Surrogate-model predictions

Q: What does ML-HSE06 give for In on Zr's site next to interstitial Li in monoclinic ZrO2 (space group P21/c) (remark: shallow levels aren't counted)?
A: The energy of the 0/-2 transition above the valence band top is 5.18 eV.

Q: What does ML-predicted HSE06 give for the Co interstitial as a nearest neighbour of the Al_In substitutional defect in zinc-blende InP (remark: shallow levels aren't counted)?
A: The +2/+1 charge-state transition energy above the VBM is 0.29 eV.

Q: What does ML-HSE06 give for the Ca_Ga substitutional defect and the N interstitial on neighbouring sites in wurtzite GaN (remark: shallow levels aren't counted)?
A: The +2/+1 charge-state transition energy above the VBM is 0.87 eV.

Task: estimate the estimated HSE06 result for B on Zr's site next to Li on Hf's site in HfZrO4 (space group Pc) (an ordered alloy) (remark: shallow levels aren't counted).
Answer: (-1/-2) level measured from the valence band maximum 1.52 eV

Task: estimate the ML-HSE06 result for W on Hf's site next to interstitial Be in monoclinic HfO2 (space group P21/c) (remark: shallow levels aren't counted).
Answer: energy of the 0/-1 transition above the valence band top 4.61 eV

Q: What does ML-predicted HSE06 give for a Sr_Ga substitution next to an O interstitial in InGaZnO4 (space group P2/m) (an ordered alloy) (remark: shallow levels aren't counted)?
A: The +2/+1 charge-state transition energy above the VBM is 0.21 eV.

Task: estimate the surrogate HSE06 result for a cadmium dopant on a copper site paired with an interstitial vanadium atom in cuprite Cu₂O (remark: shallow levels aren't counted).
Answer: (+/2+) level relative to the valence band maximum 0.57 eV

Q: What does estimated HSE06 give for a C interstitial beside Zr substituting for Al in α-Al2O3 (space group R-3c) (remark: shallow levels aren't counted)?
A: The (+5/+3) level measured from the valence band maximum is 1.5 eV.

Task: estimate the ML-predicted HSE06 result for the first-neighbour pair formed by the Au_Si substitutional defect and P occupying one C site in 4H-SiC (remark: shallow levels aren't counted).
Answer: energy of the +1/0 transition above the valence band top 0.38 eV

Task: estimate the ML-HSE06 result for Se on O's site next to interstitial Cu in α-quartz GeO2 (space group P3121) (remark: shallow levels aren't counted).
Answer: +1/-1 charge-state transition energy above the VBM 4.5 eV

Q: What does surrogate HSE06 give for tungsten at an aluminum site next to a Li_i interstitial in wurtzite AlN (space group P63mc) (remark: shallow levels aren't counted)?
A: The +4/+3 level, VBM-referenced is 1.15 eV.

Q: What does surrogate HSE06 give for S on the O site paired with a Sn_Zn substitution in wurtzite ZnO (remark: shallow levels aren't counted)?
A: The ε(+2/+1) referenced to the valence band edge is 2.37 eV.

Task: estimate the surrogate HSE06 result for interstitial Cl next to an interstitial C atom in anatase TiO2 (remark: shallow levels aren't counted).
Answer: transition level above valence band (+5/+4) 2.47 eV

Q: What does ML-HSE06 give for a complex of zinc in place of one calcium atom and a vacant fluorine site in CaF2 (space group Fm-3m) (remark: shallow levels aren't counted)?
A: The transition level for -1/-2 relative to the VBM is 8.88 eV.

Q: What does ML-estimated HSE06 give for an Ag_Ga substitution next to nitrogen replacing an oxygen atom in beta-Ga2O3 (space group C2/m) (remark: shallow levels aren't counted)?
A: The ε(+2/+1) referenced to the valence band edge is 1.72 eV.

Q: What does ML-estimated HSE06 give for a zirconium atom occupying a lanthanum site beside chlorine in place of one oxygen atom in hexagonal La2O3 (space group P-3m1) (remark: shallow levels aren't counted)?
A: The transition level above valence band (+4/+2) is 0.53 eV.